Estimates, from a fitted model

compound | ML-estimated volume per atom [Å³]
NaAl₂AgS₄ 21.9
europium oxide fluoride 13.79
In₂Dy₂K₂O₇ 15.32
CoKS₂ 22.2
Ba₆Si₅Pb₁₂Br₁₂O₁₄ 24.8
Mn9P8Cl10O16 17.29
SrSi₃O₇ 12.25
HfAl₁.₄Cu₀.₆ 16.60
Ge₆H₆NO₆P 13.51
Sr3GdFe4O12 11.82
CsEuSnF8 17.18
KPrCdTe3 35.4
Y₄N₂Te₂Se 24.2
Rh₄Pd₅Y₅Gd 19.19
Co₃Nb₂Ge (P6₃/mmc, No. 194) 13.37
CoLiK₂C₆N₆ 16.71